Surrogate-model predictions

Q: What does ML-estimated r2SCAN+rVV10 give for P42/mnm CrO2(101) on I4/mcm CoSn2(100)?
A: The work per unit area to separate the interface into two free surfaces is 1.53 J/m^2.

Q: What does ML-estimated r2SCAN+rVV10 give for a HfO2(10-1) [P2_1/c]/KErTe2(10-11) [R-3m] stack?
A: The work per unit area to separate the interface into two free surfaces is 0.92 J/m^2.

Task: estimate the ML-estimated r2SCAN+rVV10 result for a Pt2Ge(10-10) [P-62m]/LuRh2(110) [Fd-3m] stack.
Answer: work per unit area to separate the interface into two free surfaces 3.96 J/m^2

Q: What does ML-estimated r2SCAN+rVV10 give for a Cu2CdSnTe4(101) [I-42m]/GeO2(110) [P4_2/mnm] stack?
A: The work per unit area to separate the interface into two free surfaces is 0.51 J/m^2.

Q: What does ML-estimated r2SCAN+rVV10 give for a GaP(111)B [F-43m]/MgAl2Se4(0001) [R-3m] stack?
A: The work per unit area to separate the interface into two free surfaces is 0.31 J/m^2.

Q: What does ML-estimated r2SCAN+rVV10 give for a Nb5N6(0001) [P6_3/mcm]/YRh2(111) [Fd-3m] stack?
A: The work per unit area to separate the interface into two free surfaces is 4.4 J/m^2.

Task: estimate the ML-estimated r2SCAN+rVV10 result for a HoTl(111) [Pm-3m]/CaCd2Sb2(0001) [P-3m1] stack (remark: this method failed a lab check: work of separation).
Answer: work per unit area to separate the interface into two free surfaces 1.58 J/m^2

Task: estimate the ML-estimated r2SCAN+rVV10 result for Pm-3m ThTe(110) on P4/nmm NaMgAs(101) (remark: this method failed a lab check: work of separation).
Answer: work per unit area to separate the interface into two free surfaces 0.84 J/m^2

Q: What does ML-estimated r2SCAN+rVV10 give for Ni(111) deposited on WSi2(001) (molybdenum disilicide type) (remark: this method has passed no lab check, and failed one on pairs that react)?
A: The reversible work per unit area to separate the interface into two free surfaces is 4.62 J/m^2.

Task: estimate the ML-estimated r2SCAN+rVV10 result for a C(100) [Fd-3m]/Gd3NbO7(010) [Cmcm] stack.
Answer: work per unit area to separate the interface into two free surfaces 2.7 J/m^2

Q: What does ML-estimated r2SCAN+rVV10 give for a FeAl3Si2(001) [Pbcn]/MgSe(100) [Fm-3m] stack (remark: this method failed a lab check: work of separation)?
A: The work per unit area to separate the interface into two free surfaces is 0.88 J/m^2.

Task: estimate the ML-estimated r2SCAN+rVV10 result for Zn(0001) deposited on Al2SiO5(101) (andalusite type) (remark: this method failed a lab check: a work of adhesion's change between two substrates).
Answer: reversible work per unit area to separate the interface into two free surfaces 0.34 J/m^2

Task: estimate the ML-estimated r2SCAN+rVV10 result for Fd-3m YRh2(100) on R-3c LaAlO3(11-20) (remark: this method failed a lab check: work of separation).
Answer: work per unit area to separate the interface into two free surfaces 1.74 J/m^2

Task: estimate the ML-estimated r2SCAN+rVV10 result for a Nb2O5(100) [C2/c]/SrMg2N2(0001) [P-3m1] stack.
Answer: work per unit area to separate the interface into two free surfaces 1.05 J/m^2

Q: What does ML-estimated r2SCAN+rVV10 give for Sc(0001) deposited on Ti-terminated Ti2AlN(0001) (211 MAX type) (remark: this method has passed no lab check, and failed one on pairs that react)?
A: The reversible work per unit area to separate the interface into two free surfaces is 3.6 J/m^2.

Task: estimate the ML-estimated r2SCAN+rVV10 result for I4/mmm HfH2(101) on P6/mmm LaGa2(10-12).
Answer: work per unit area to separate the interface into two free surfaces 1.67 J/m^2